Every entry in this file is a machine-learned estimate of what the listed functional would return, not a calculated or measured result. Some random noise has been added.

With exchange and correlation described by ML-predicted r2SCAN, the interfacial segregation energy for the GdSi2 (ThSi2 type)/Si(110) heterointerface hosting Mg at a site normally held by Si (remark: an idealized interface) is -2.8 eV.
In the case of the B-on-Ge substitution at the PtGe2/Ge(111) interface (remark: an idealized interface), the interface segregation energy from ML-predicted r2SCAN is -0.3 eV.
Within ML-predicted r2SCAN, the dopant segregation energy (best interface site relative to the semiconductor interior, negative if the interface is preferred) for an interstitial Hf atom at the boundary between Ge(111) and a film of MoSi2 (remark: an idealized interface) comes to -2.85 eV.
[ML-predicted r2SCAN] The interfacial dopant segregation energy for an extra Cr atom between lattice sites at an interface site in the Y2C (relaxed from COD 1531888)/Si(001) stack (remark: an idealized interface) is -1.9 eV.
The ML-predicted r2SCAN functional places the energy of segregation (dopant at the optimal interface site minus dopant in the semiconductor) for Ta2AlC on Si(111) with the S_Si substitutional defect at the interface (remark: an idealized interface) at -2.2 eV.
For one Sn atom in place of a host Si atom where ScSb meets Si(001) (remark: an idealized interface), we find the ML-predicted r2SCAN solute segregation energy (energy with the dopant at its preferred interface site less that with it in the semiconductor) to be -0.72 eV.
Next is a single Cu interstitial at the interface between Y3Si5 (AlB2 type with ordered vacancies) and SiGe(001) (remark: an idealized interface), where ML-predicted r2SCAN puts the segregation energy per dopant atom at about -2.37 eV.
ML-predicted r2SCAN segregation energy (minimum dopant energy over interface sites minus its energy within the semiconductor) for the amorphous ErLaO3/Si(001) interface with Cu at an interstitial site (remark: an idealized interface; a learned potential made the glass): about -0.7 eV.
Here the segregation energy (best interface site versus semiconductor bulk, negative values favour pile-up) for the Pt interstitial at the interface of HfGe2 (C49) on Si(110) (remark: an idealized interface) is given by ML-predicted r2SCAN as about -2.5 eV.
ML-predicted r2SCAN | an extra Ru atom between lattice sites sitting between the Gd3Si5 film and the SiGe(001) surface (remark: an idealized interface) | segregation energy per atom (most stable interface position minus a position inside the semiconductor) | about -2.4 eV
